These calculated values have been blurred a little, so none is exact

{"formula": "β-Ga2O3", "case": "pair made of Li at the Ga position and H at an interstitial site", "xc": "approximate hybrid DFT (HSE06)", "remark": "the host may rearrange around Li_Ga–H_i(+2)", "(2+/1+) level relative to the valence band maximum [eV]": 1.1}